Surrogate-model predictions

At the ML-predicted HSE06 level, a complex of Zn at a site normally held by Al and the C_N substitutional defect at nearest-neighbour separation in wurtzite AlN shows an association energy for C_N(-1) + Zn_Al(-1) → C_N–Zn_Al(-2) of -0.71 eV. According to ML-predicted HSE06, a complex of a C_i interstitial and a Li atom at an interstitial site in monoclinic HfO2 has a binding energy (positive if they attract) (C_i(-3) + Li_i(0) → C_i–Li_i(-3)) of 1.5 eV. At the estimated HSE06 level, carbon replacing a strontium atom beside aluminum replacing a titanium atom in tetragonal SrTiO3 (remark: shallow levels aren't counted) shows a ε(+2/+1) referenced to the valence band edge of 0.47 eV. At the ML-estimated HSE06 level, the first-neighbour pair formed by the Ti-on-Si substitution and a single Te atom replacing Si in silicon shows a binding energy of the neutral pair of 0.7 eV. According to ML-predicted HSE06, substitutional S on the O site as a nearest neighbour of one F atom in place of a host O atom in wurtzite BeO has an energy gain upon F_O(-3) + S_O(0) → F_O–S_O(-3) of 0.99 eV. According to estimated HSE06, a Co atom at an interstitial site paired with a Cr interstitial in anatase TiO2 (remark: shallow levels aren't counted) has a E_C − ε(+6/+5) of 2.4 eV. At the ML-predicted HSE06 level, the Ba_Ge-Ni_Ge pair in rutile GeO2 (remark: shallow levels aren't counted) shows a ε(-3/-4) referenced to the valence band edge of 2.77 eV. According to estimated HSE06, Si on In's site next to Zr on Ga's site in InGaZnO4 (P2/m) (an ordered alloy) has a neutral complex dissociation energy of -0.05 eV. At the surrogate HSE06 level, a complex of Mg on the B site and Y at a B site in BN (F-43m) (remark: shallow levels aren't counted) shows a thermodynamic charge transition level (0/-1) from the valence band of 1.63 eV. At the surrogate r2SCAN level, Be_Zr bound to a nearest-neighbour Zr vacancy in rock-salt ZrN shows a diffusion barrier of 3.08 eV. At the ML-r2SCAN level, K_Si–V_Si pair with charge +1 in 4H-SiC shows an energy barrier for diffusion (excluding formation) of 4.6 eV. At the ML-predicted HSE06 level, the nearest-neighbour pair of the Nb-on-W substitution and a single Si atom replacing W in 2H-WS2 (P63/mmc) shows a binding energy for E_F pinned at the valence band's top of -0.04 eV. At the estimated HSE06 level, the first-neighbour pair formed by a single Ca atom replacing Mg and the V_O defect in MgO (Fm-3m) shows a binding energy with pair and constituents neutral of 0.1 eV. According to ML-predicted r2SCAN, vacancy-mediated S diffusion in GaAs (F-43m) (zinc-blende, on As's site, paired with a vacancy of As, charge 0) has a migration enthalpy of 2.54 eV. At the ML-estimated HSE06 level, a nearest-neighbor pair of Na on the Ga site and Mo in place of one Ga atom in β-Ga2O3 (remark: shallow levels aren't counted) shows a thermodynamic charge transition level (+2/+1) from the valence band of 0.71 eV. At the estimated HSE06 level, a single N atom replacing O and the F interstitial side by side in hexagonal La2O3 (P-3m1) shows a binding energy (positive if they attract) (N_O(+1) + F_i(-1) → N_O–F_i(0)) of 0.95 eV.